ML estimates for materials that may not exist.

When amorphous 66.7ZrO₂·29.2TiO₂·4.2La₂O₃ is calculated with ML-r²SCAN with HSE06's shift (remark: a learned potential made the glass; this method failed a lab check), the predicted Tauc band gap is 4.4 eV. We ran ML-r²SCAN with HSE06's shift on amorphous Ga66Zr34 oxide (remark: a learned potential made the glass; this method failed a lab check) and found that its predicted Tauc band gap is 4.6 eV. When a-P₁₀Se₈₄S₆ is calculated with ML-r²SCAN with HSE06's shift (remark: a learned potential made the glass; this method failed a lab check), the predicted Tauc band gap is 1.5 eV. When a-Hf₀.₆₄Sc₀.₂₈Al₀.₀₈O₀.₈₃₅N₀.₆₅₆ is calculated with ML-r²SCAN with HSE06's shift (remark: a learned potential made the glass; this method failed a lab check), the predicted Tauc band gap is 3.4 eV. We ran ML-r²SCAN with HSE06's shift on a-Si₄Te₃₁Se₆₅ (remark: a learned potential made the glass; this method failed a lab check) and found that its predicted Tauc band gap is 0.9 eV. We ran ML-r²SCAN with HSE06's shift on amorphous Sn87Ge13 oxide (remark: a learned potential made the glass; this method failed a lab check) and found that its predicted Tauc band gap is 2.3 eV. When a-Hf₀.₈₇Ti₀.₁₃O₀.₉₁₈N₀.₇₂₁ is calculated with ML-r²SCAN with HSE06's shift (remark: a learned potential made the glass; this method failed a lab check), the predicted Tauc band gap is 3.1 eV. When amorphous Si81Li16P3 oxide is calculated with ML-r²SCAN with HSE06's shift (remark: a learned potential made the glass; this method failed a lab check), the predicted Tauc band gap is 7.4 eV. When amorphous 78.8SiO₂·10.9Al₂O₃·10.3B₂O₃ is calculated with ML-r²SCAN with HSE06's shift (remark: a learned potential made the glass; this method failed a lab check), the predicted Tauc band gap is 7.3 eV. When a-Sn₂₃Ge₁₀Si₃Te₆₄ is calculated with ML-r²SCAN with HSE06's shift (remark: a learned potential made the glass; this method failed a lab check), the predicted Tauc band gap is 0.4 eV. When amorphous Hf56Zr27Lu10Si7 oxynitride with 15% N is calculated with ML-r²SCAN with HSE06's shift (remark: a learned potential made the glass; this method failed a lab check), the predicted Tauc band gap is 4.0 eV. We ran ML-r²SCAN with HSE06's shift on amorphous 74.5Y₂O₃·18.2SnO₂·7.3Ta₂O₅ (remark: a learned potential made the glass; this method failed a lab check) and found that its predicted Tauc band gap is 4.8 eV. We ran ML-r²SCAN with HSE06's shift on a-Al₃₆Sb₃₅Te₂₉ (remark: a learned potential made the glass; this method failed a lab check) and found that its predicted Tauc band gap is 1.0 eV. We ran ML-r²SCAN with HSE06's shift on amorphous Al60Si33P7 oxide (remark: a learned potential made the glass; this method failed a lab check) and found that its predicted Tauc band gap is 6.2 eV. When amorphous 39.4Al₂O₃·48.5ZrO₂·12.1B₂O₃ is calculated with ML-r²SCAN with HSE06's shift (remark: a learned potential made the glass; this method failed a lab check), the predicted Tauc band gap is 5.5 eV. We ran ML-r²SCAN with HSE06's shift on a-Al₀.₅₄B₀.₄₆O₁.₀₇₂N₀.₂₈₅ (remark: a learned potential made the glass; this method failed a lab check) and found that its predicted Tauc band gap is 5.5 eV. When amorphous 64Al₂O₃·36Nb₂O₅ is calculated with ML-r²SCAN with HSE06's shift (remark: a learned potential made the glass; this method failed a lab check), the predicted Tauc band gap is 4.4 eV. When a-B₀.₉₂Ca₀.₀₈O₀.₆₁₂N₀.₅₆₅ is calculated with ML-r²SCAN with HSE06's shift (remark: a learned potential made the glass; this method failed a lab check), the predicted Tauc band gap is 5.1 eV. When amorphous Hf47Ge32Al21 oxide is calculated with ML-r²SCAN with HSE06's shift (remark: a learned potential made the glass; this method failed a lab check), the predicted Tauc band gap is 5.2 eV. We ran ML-r²SCAN with HSE06's shift on amorphous 41Bi₂O₃·32Al₂O₃·27Ga₂O₃ (remark: a learned potential made the glass; this method failed a lab check) and found that its predicted Tauc band gap is 3.6 eV. We ran ML-r²SCAN with HSE06's shift on amorphous 73.7MgO·21.1ZrO₂·5.3Al₂O₃ (remark: a learned potential made the glass; this method failed a lab check) and found that its predicted Tauc band gap is 5.2 eV. When amorphous 83HfO₂·17MgO is calculated with ML-r²SCAN with HSE06's shift (remark: a learned potential made the glass; this method failed a lab check), the predicted Tauc band gap is 5.5 eV. We ran ML-r²SCAN with HSE06's shift on a-Si₀.₄Hf₀.₃₅Zr₀.₂₅O₁.₅₀₅N₀.₃₃ (remark: a learned potential made the glass; this method failed a lab check) and found that its predicted Tauc band gap is 4.2 eV. We ran ML-r²SCAN with HSE06's shift on amorphous P77Sc23 oxide (remark: a learned potential made the glass; this method failed a lab check) and found that its predicted Tauc band gap is 6.6 eV. When a-Si0.64B0.3Y0.06OxNy (N/(N+O) = 0.24) is calculated with ML-r²SCAN with HSE06's shift (remark: a learned potential made the glass; this method failed a lab check), the predicted Tauc band gap is 5.4 eV. We ran ML-r²SCAN with HSE06's shift on a-Ga₂₇Ag₁₃Se₆₀ (remark: a learned potential made the glass; this method failed a lab check) and found that its predicted Tauc band gap is 1.2 eV. When a-Si₀.₇₉Mg₀.₂₁O₀.₉₃₃N₀.₅₇₂ is calculated with ML-r²SCAN with HSE06's shift (remark: a learned potential made the glass; this method failed a lab check), the predicted Tauc band gap is 5.3 eV. We ran ML-r²SCAN with HSE06's shift on amorphous 20Al₂O₃·17.9B₂O₃·31.7TiO₂·30.3ZrO₂ (remark: a learned potential made the glass; this method failed a lab check) and found that its predicted Tauc band gap is 4.4 eV. When amorphous Ge19Sb19P62 is calculated with ML-r²SCAN with HSE06's shift (remark: a learned potential made the glass; this method failed a lab check), the predicted Tauc band gap is 0.7 eV. When a-Al₀.₄₆Zr₀.₂₈Hf₀.₂₆O₁.₆₄N₀.₀₈₆ is calculated with ML-r²SCAN with HSE06's shift (remark: a learned potential made the glass; this method failed a lab check), the predicted Tauc band gap is 4.7 eV. We ran ML-r²SCAN with HSE06's shift on a-In₃Ge₂₃Se₇₄ (remark: a learned potential made the glass; this method failed a lab check) and found that its predicted Tauc band gap is 1.7 eV. We ran ML-r²SCAN with HSE06's shift on amorphous 60ZrO₂·40HfO₂ (remark: a learned potential made the glass; this method failed a lab check) and found that its predicted Tauc band gap is 5.1 eV.